Estimates, from a fitted model

Columns: ML-estimated band-gap energy [eV]; ML-estimated volume per atom [Å³]; ML-estimated enthalpy of formation [eV atom⁻¹]
BaLi2TiSe4 1.9, 25, -1.57
NaSb(AsS₃)₂ 2.0, 24, -0.39
Ta₆VSb₃O₂₅ 3.5, 13.4, -2.52
K₂Zn₀.₉Eu₀.₁SiSe₄ 2.5, 28, -1.13
trigonal Tl₁.₉₇K₀.₀₃SnAs₂Se₆ [P-3, no. 147] 1.1, 28, -0.30
Zn0.55Ga0.5P0.45S0.5 2.6, 20, -0.77
CsLa2CuSe3.4S0.6 1.8, 29, -1.81
ZnGe₀.₆Ti₀.₄O₃ 3.7, 11.0, -2.20